Neural-network predictions for possibly hypothetical materials.

ML-r2SCAN meta-GGA run on Sc5Sn2Si2 (Cmce) finished: energy of formation = -0.8 eV/atom
ML-HSE06 hybrid DFT run on SrSi7P10 (P1, No. 1), P monovacancy (V_{P}) (remark: further charges may be stable) finished: transition level above valence band (+1/0) = 1.0 eV
ML-r2SCAN meta-GGA run on a-SiO2/a-HfO2 heterostructure with a ternary oxide interlayer of 50 cation% Sn and 50 cation% In (remark: a learned potential made the glass; this method failed a lab check; the HfO2 is largely crystalline) finished: threshold shift = -0.08 V
ML-r2SCAN meta-GGA run on YbP2 (P6/mmm, No. 191), (10-10) surface finished: work function = 4.3 eV